RhRb2F6 (space group #164) by ML-DFT-r2SCAN → incompressibility 30 GPa
amorphous BSrSiON (20 at.% B, 19.5 at.% Sr, 8.1 at.% Si, 26.2 at.% O and 26.2 at.% N) by ML-r²SCAN+rVV10 (remark: a learned potential made the glass) → formation energy E_f -2.1 eV atom⁻¹
amorphous Zr-Si-Sn-O (cation ratio Zr:Si:Sn = 48:34:18) by ML-r²SCAN+rVV10 (remark: a learned potential made the glass) → formation energy E_f -3.0 eV atom⁻¹
La3VIn2 (space group Cmmm) by ML-DFT-r2SCAN → plasma frequency ωp 2.1 eV
SrSn0.25Ti0.75O3/YAl0.25In0.75O3 on K0.5Ag0.5NbO3(001) by an ML model of a dielectric-dependent hybrid with spin–orbit coupling (remark: this method failed a lab check) → Ec(YAl0.25In0.75O3) - Ec(SrSn0.25Ti0.75O3) 1.6 eV
amorphous SiBMgON (23.5 at.% Si, 10.6 at.% B, 3.8 at.% Mg, 52.8 at.% O and 9.3 at.% N) by ML-r²SCAN with HSE06's shift (remark: a learned potential made the glass; this method failed a lab check) → estimated Tauc gap 6.0 eV
monolayer PtS2 on NbC(100) by ML-r²SCAN+rVV10 with HSE06 band edges (remark: this method failed a lab check) → Schottky barrier to the conduction band 0.7 eV
Ti4CAs3 (space group #194) by ML-r²SCAN, quasi-harmonic to first order → r²SCAN orientation-averaged coefficient of linear thermal expansion at room temperature 9 ×10⁻⁶ K⁻¹
Mn2Sr3O6 (space group #139), (001) slab by ML-r²SCAN+U → surface energy per unit area 0.7 J/m²
GaLi11Na14Br20Cl6 (space group #1) by ML-r²SCAN+D4 → estimated energy gap 4.1 eV
Pd2AlAc3Ba2S8 (space group #146) by ML-DFT-r2SCAN → electron effective mass 0.9 m₀
Bi2Sr2O7 (space group #74), Nb substituting for Sr by ML-r²SCAN with HSE06 band edges (remark: further charges may be stable) → transition level ε(0/−) measured from the VBM 1.9 eV